Approximate values from a learned model (not first-principles results):

ML-r2SCAN run on Co2Cu13 [P-1] finished: volume dependence of the magnetic moment, ∂ln m/∂ln V = 0.78
ML-r2SCAN run on SeFe₄B [P6/mmm, #191] finished: volume dependence of the magnetic moment, ∂ln m/∂ln V = 0.67
ML-r2SCAN run on Fe₃TbAl₄ [P4/mmm, #123] (remark: 4f moments left out) finished: volume dependence of the magnetic moment, ∂ln m/∂ln V = 1.33
ML-r2SCAN+U run on V₆Cu₃Ni₂Mo₇O₃₆ [I4/mmm, #139] finished: volume dependence of the magnetic moment, ∂ln m/∂ln V = 0.26
ML-r2SCAN+U run on Mg₃Al₁₃Fe₃Ni₃O₃₀ [P1, #1] finished: volume dependence of the magnetic moment, ∂ln m/∂ln V = 0.04
ML-r2SCAN+rVV10 run on V₂FeSn₂Te₃S₆ [C2/m, #12] finished: volume dependence of the magnetic moment, ∂ln m/∂ln V = 0.38
ML-r2SCAN run on PrCoSb [Pnma, #62] (remark: 4f moments left out) finished: volume dependence of the magnetic moment, ∂ln m/∂ln V = 1.13
ML-r2SCAN run on LaCo2Pd2 [I4/mmm] finished: volume dependence of the magnetic moment, ∂ln m/∂ln V = 0.56
ML-r2SCAN run on BaNi₂N₂ [Ibam, #72] finished: volume dependence of the magnetic moment, ∂ln m/∂ln V = 2.19
ML-r2SCAN+rVV10 run on C16H6FeN10 [P21/c] finished: volume dependence of the magnetic moment, ∂ln m/∂ln V = 0.06
ML-r2SCAN+U run on Ca2TiFe2WO12 [P-421m] finished: volume dependence of the magnetic moment, ∂ln m/∂ln V = 0.33
ML-r2SCAN run on Mn₅Sc [Cmmm, #65] finished: volume dependence of the magnetic moment, ∂ln m/∂ln V = 0.70